Surrogate-model predictions

{"formula": "ZrW2 (100) [Fd-3m] with a Cd (0001) [P6_3/mmc] overlayer", "xc": "surrogate r2SCAN+rVV10", "ideal work of separation (W_sep) [J/m2]": 2.98}
{"formula": "Cmcm TaB(010) on P42/mnm MgF2(110)", "xc": "surrogate r2SCAN+rVV10", "remark": "this method failed a lab check: work of separation", "ideal work of separation (W_sep) [J/m2]": 1.36}
{"formula": "Ba2TiO4 (10-1) [P2_1/c] with an YIr2 (110) [Fd-3m] overlayer", "xc": "surrogate r2SCAN+rVV10", "remark": "this method failed a lab check: work of separation", "ideal work of separation (W_sep) [J/m2]": 1.48}
{"formula": "Pt (111) deposited on ScB2 (10−11)", "xc": "surrogate r2SCAN+rVV10", "remark": "this method has passed no lab check, and failed one on pairs that react", "separation work [J/m2]": 4.19}
{"formula": "LiO (0001) [P6_3/mmc] with a NbBO4 (100) [I4_1/amd] overlayer", "xc": "surrogate r2SCAN+rVV10", "ideal work of separation (W_sep) [J/m2]": 1}
{"formula": "In (101) [I4/mmm] with a V3Sb (110) [Pm-3n] overlayer", "xc": "surrogate r2SCAN+rVV10", "ideal work of separation (W_sep) [J/m2]": 3.33}
{"formula": "Cu2CdGeTe4 (103) [I-42m] with a VP (10-10) [P6_3/mmc] overlayer", "xc": "surrogate r2SCAN+rVV10", "remark": "this method failed a lab check: work of separation", "ideal work of separation (W_sep) [J/m2]": 0.98}
{"formula": "P63/mmc Dy(0001) on I4/mcm Cr5B3(101)", "xc": "surrogate r2SCAN+rVV10", "ideal work of separation (W_sep) [J/m2]": 4.33}
{"formula": "FePt (001) [P4/mmm] with a Mo2N (100) [I4_1/amd] overlayer", "xc": "surrogate r2SCAN+rVV10", "ideal work of separation (W_sep) [J/m2]": 4.14}
{"formula": "Nb5B6 (010) [Cmmm] with a Ta5B6 (010) [Cmmm] overlayer", "xc": "surrogate r2SCAN+rVV10", "ideal work of separation (W_sep) [J/m2]": 6.43}
{"formula": "FeNi3 (111) [Pm-3m] with an YCu5 (11-21) [P6/mmm] overlayer", "xc": "surrogate r2SCAN+rVV10", "ideal work of separation (W_sep) [J/m2]": 3.53}
{"formula": "IrO2 (100) [P4_2/mnm] with an AuSn4 (001) [Ccce] overlayer", "xc": "surrogate r2SCAN+rVV10", "ideal work of separation (W_sep) [J/m2]": 2}
{"formula": "La2TiO5 (100) [Pnma] with a Sb2AsS2 (20-1) [C2/m] overlayer", "xc": "surrogate r2SCAN+rVV10", "ideal work of separation (W_sep) [J/m2]": 0.81}
{"formula": "Fm-3m Al(100) on Pm-3m LaZn(111)", "xc": "surrogate r2SCAN+rVV10", "ideal work of separation (W_sep) [J/m2]": 2.19}
{"formula": "CuS2 (100) [Pa-3] with an AuSn (10-10) [P6_3/mmc] overlayer", "xc": "surrogate r2SCAN+rVV10", "ideal work of separation (W_sep) [J/m2]": 0.82}
{"formula": "BaS3 (100) [P-42_1m] with an Ag3Sn (001) [Pmmn] overlayer", "xc": "surrogate r2SCAN+rVV10", "remark": "this method failed a lab check: work of separation", "ideal work of separation (W_sep) [J/m2]": 0.69}
{"formula": "Fm-3m Ac(110) on R3m KNO3(11-20)", "xc": "surrogate r2SCAN+rVV10", "remark": "this method failed a lab check: work of separation", "ideal work of separation (W_sep) [J/m2]": 1.09}
{"formula": "Li2PdO2 (001) [Immm] with a Sc3InN (110) [Pm-3m] overlayer", "xc": "surrogate r2SCAN+rVV10", "remark": "this method failed a lab check: work of separation", "ideal work of separation (W_sep) [J/m2]": 2.72}
{"formula": "ZnGa2O4 (110) [Fd-3m] with a TiNiSn (110) [F-43m] overlayer", "xc": "surrogate r2SCAN+rVV10", "ideal work of separation (W_sep) [J/m2]": 2.47}
{"formula": "Ir (001) deposited on Ta-terminated tungsten carbide-structured TaN (0001)", "xc": "surrogate r2SCAN+rVV10", "remark": "this method has passed no lab check, and failed one on pairs that react", "separation work [J/m2]": 6.97}
{"formula": "Na2PtO2 (001) [Immm] with a BN (110) [F-43m] overlayer", "xc": "surrogate r2SCAN+rVV10", "ideal work of separation (W_sep) [J/m2]": 0.71}
{"formula": "P42/n Zr3Ge(100) on P42/n Hf3Ge(100)", "xc": "surrogate r2SCAN+rVV10", "ideal work of separation (W_sep) [J/m2]": 4.43}
{"formula": "Ag2BaS2 (0001) [P-3m1] with a MoS2 (0001) [P6_3/mmc] overlayer", "xc": "surrogate r2SCAN+rVV10", "ideal work of separation (W_sep) [J/m2]": 0.48}
{"formula": "TaGe2 (10-10) [P6_222] with a MoTe2 (001) [P2_1/m] overlayer", "xc": "surrogate r2SCAN+rVV10", "ideal work of separation (W_sep) [J/m2]": 1.08}